Approximate values from a learned model (not first-principles results)

TiRu on Si(110), with segregated Ge was studied in ML-r2SCAN with HSE06 band edges (remark: this method failed a lab check), where its n-type SBH equals 0.4 eV.
Pt$_{7}$Cu on top of 4H-SiC (000$\bar{1}$) was studied in ML-r2SCAN with HSE06 band edges (remark: this method failed a lab check), where its n-type SBH equals 1.0 eV.